Machine-learning estimates for known or invented materials.

Re2Y6N7 (space group P3); ML-r²SCAN; plasma frequency 1.67 eV
crystalline Hf3VC4 on a-Al2O3, with 2 interfacial O atoms per nm²; ML-r²SCAN (remark: a learned potential made the glass; this method failed a lab check); effective work function 4.48 eV
Pt3Si2Ge (space group P-6m2); ML-GGA-PBEsol; formation energy -0.59 eV/atom
Mn7Sr8O22 (space group Cmce), (110) surface plane, from the bulk band edges; ML-r²SCAN; ionization potential 4.81 eV
Ca2H3F (space group Cmcm); ML-r²SCAN; electron effective mass 0.71 m_e
AlK3As2 (space group P-1), Se substitutional on As (Se_As), in the growth that favours it most; ML-r²SCAN+rVV10 with HSE06 band edges (remark: further charges may be stable); formation energy with Fermi level in mid gap 0.23 eV
Zn4Sc5Y (space group P4/mmm); ML-r²SCAN; shear modulus 43.3 GPa
amorphous Al87Si8Ba5 oxide; ML-r²SCAN+rVV10 (remark: a learned potential made the glass); Young's modulus 135 GPa